AlB2-type ThNi2(10-11)/cubic TiNiSn(110) was studied in ML-r2SCAN+rVV10 with HSE06 band edges (remark: this method failed a lab check), where its n-type Schottky barrier height equals 0.08 eV.

P4/nmm HfSiS(001) on P21/m ZrSe3(001) was studied in ML-r2SCAN+rVV10 with HSE06 band edges (remark: this method failed a lab check), where its n-type Schottky barrier height equals 0.22 eV.

Within ML-r2SCAN+rVV10 with HSE06 band edges, cubic AcH2(110)/cubic NaCl(100), lattice match 2 (remark: this method failed a lab check) is found to have an n-type Schottky barrier height of 0.94 eV.

Within ML-r2SCAN+rVV10 with HSE06 band edges, orthorhombic LaRh(001)/monoclinic Nb2O5(100) (remark: this method failed a lab check) is found to have an n-type Schottky barrier height of 0.25 eV.

Within ML-r2SCAN+rVV10 with HSE06 band edges, tetragonal MnIr(110)/monoclinic La2Si2O7(011) (remark: this method failed a lab check) is found to have an n-type Schottky barrier height of 3.43 eV.

Within ML-r2SCAN+rVV10 with HSE06 band edges, tetragonal Ti5Te4(110)/HfO2(011) [Pbca] (remark: this method failed a lab check) is found to have an n-type Schottky barrier height of 1.40 eV.

tetragonal VNi3(001)/cubic NaCl(100) was studied in ML-r2SCAN+rVV10 with HSE06 band edges (remark: this method failed a lab check), where its n-type Schottky barrier height equals 1.34 eV.

Within ML-r2SCAN+rVV10 with HSE06 band edges, orthorhombic NiSi(111)/cubic CaS(100), lattice match 2 (remark: this method failed a lab check) is found to have an n-type Schottky barrier height of 1.12 eV.

Within ML-r2SCAN+rVV10 with HSE06 band edges, Fm-3m HoAs(100) on I-42m Ag2ZnSnS4(001) (remark: this method failed a lab check; 4f levels left out) is found to have an n-type Schottky barrier height of 0.31 eV.

Within ML-r2SCAN+rVV10 with HSE06 band edges, rutile-type IrO2(110)/chalcopyrite CuAlTe2(103), lattice match 4 (remark: this method failed a lab check) is found to have an n-type Schottky barrier height of 1.71 eV.

Within ML-r2SCAN+rVV10 with HSE06 band edges, Pm-3n Nb3Te(110) on R-3m SrCN2(11-20), fit 3 (remark: this method failed a lab check) is found to have an n-type Schottky barrier height of 1.19 eV.

Within ML-r2SCAN+rVV10 with HSE06 band edges, P-6m2 MoC(10-10) on Pn-3m SiC2N4(110) (remark: this method failed a lab check) is found to have an n-type Schottky barrier height of 3.16 eV.

Within ML-r2SCAN+rVV10 with HSE06 band edges, P63/mmc Ti(10-10) on P-3m1 Hf2N2S(0001), fit 2 (remark: this method failed a lab check) is found to have an n-type Schottky barrier height of -0.06 eV.

hexagonal Ti(10-11)/monoclinic Cu2SiSe3(010) was studied in ML-r2SCAN+rVV10 with HSE06 band edges (remark: this method failed a lab check), where its n-type Schottky barrier height equals 0.43 eV.

Within ML-r2SCAN+rVV10 with HSE06 band edges, P-3m1 Ti2O(01-11) on P63/mmc BN(0001) (remark: this method failed a lab check) is found to have an n-type Schottky barrier height of 1.70 eV.

hexagonal Ta3AlC2(0001)/tetragonal Dy2O2Te(102) was studied in ML-r2SCAN+rVV10 with HSE06 band edges (remark: this method failed a lab check; 4f levels left out), where its n-type Schottky barrier height equals 0.14 eV.